Output of a DFT surrogate (not simulated directly).

amorphous Al0.7Si0.3O1.65 on Si by ML-r²SCAN with hybrid band edges (remark: a learned potential made the glass; this method failed a lab check) => conduction band offset (Al0.7Si0.3O1.65 minus Si) 1.86 eV
amorphous Si0.9Hf0.1O2 on Si3Ge by ML-r²SCAN with hybrid band edges (remark: a learned potential made the glass; this method failed a lab check) => conduction band offset (Si0.9Hf0.1O2 minus Si3Ge) 3.29 eV
Dy0.8Y0.2O1.5/SiGe insulator-semiconductor interface by ML-r²SCAN with hybrid band edges (remark: a learned potential made the glass; this method failed a lab check; 4f levels left out) => conduction band offset (Dy0.8Y0.2O1.5 minus SiGe) 1.89 eV
Ba2Nb2O7/Si insulator-semiconductor interface by ML-r²SCAN with hybrid band edges (remark: a learned potential made the glass; this method failed a lab check) => conduction band offset (Ba2Nb2O7 minus Si) 1.08 eV
Y0.6Si0.4O1.7/GaN insulator-semiconductor interface by ML-r²SCAN with hybrid band edges (remark: a learned potential made the glass; this method failed a lab check) => conduction band offset (Y0.6Si0.4O1.7 minus GaN) 2.50 eV
Al0.7Hf0.3O1.65/4H-SiC insulator-semiconductor interface by ML-r²SCAN with hybrid band edges (remark: a learned potential made the glass; this method failed a lab check) => conduction band offset (Al0.7Hf0.3O1.65 minus 4H-SiC) 1.12 eV
Nb2Si2O9/GaN insulator-semiconductor interface by ML-r²SCAN with hybrid band edges (remark: a learned potential made the glass; this method failed a lab check) => conduction band offset (Nb2Si2O9 minus GaN) 1.37 eV
Y0.9Hf0.1O1.55/single-layer MoSe2 insulator-semiconductor interface by ML-r²SCAN with hybrid band edges (remark: a learned potential made the glass; this method failed a lab check) => conduction band offset (Y0.9Hf0.1O1.55 minus MoSe2) 2.99 eV
amorphous Sc0.7Lu0.3O0.91N0.39 on GaN by ML-r²SCAN with hybrid band edges (remark: a learned potential made the glass; this method failed a lab check) => conduction band offset (Sc0.7Lu0.3O0.91N0.39 minus GaN) 1.06 eV
HfN0.19O1.71/InGaAs2 insulator-semiconductor interface by ML-r²SCAN with hybrid band edges (remark: a learned potential made the glass; this method failed a lab check) => conduction band offset (Hf1O1.71N0.19 minus InGaAs2) 2.64 eV
amorphous Si0.8Lu0.2O1.9 on 4H-SiC by ML-r²SCAN with hybrid band edges (remark: a learned potential made the glass; this method failed a lab check) => conduction band offset (Si0.8Lu0.2O1.9 minus 4H-SiC) 2.32 eV
Sn0.8Ga0.2O1.9/GaP insulator-semiconductor interface by ML-r²SCAN with hybrid band edges (remark: a learned potential made the glass; this method failed a lab check) => conduction band offset (Sn0.8Ga0.2O1.9 minus GaP) -1.50 eV
Al0.9Hf0.1O1.55/Si insulator-semiconductor interface by ML-r²SCAN with hybrid band edges (remark: a learned potential made the glass; this method failed a lab check) => conduction band offset (Al0.9Hf0.1O1.55 minus Si) 1.61 eV
Be0.2Ba0.8O/GaN insulator-semiconductor interface by ML-r²SCAN with hybrid band edges (remark: a learned potential made the glass; this method failed a lab check) => conduction band offset (Ba0.8Be0.2O1 minus GaN) 0.93 eV
amorphous Lu0.6Y0.4O1.29N0.14 on GaN by ML-r²SCAN with hybrid band edges (remark: a learned potential made the glass; this method failed a lab check) => conduction band offset (Lu0.6Y0.4O1.29N0.14 minus GaN) 1.25 eV
La2Ti2O7/GaN insulator-semiconductor interface by ML-r²SCAN with hybrid band edges (remark: a learned potential made the glass; this method failed a lab check) => conduction band offset (La2Ti2O7 minus GaN) 1.40 eV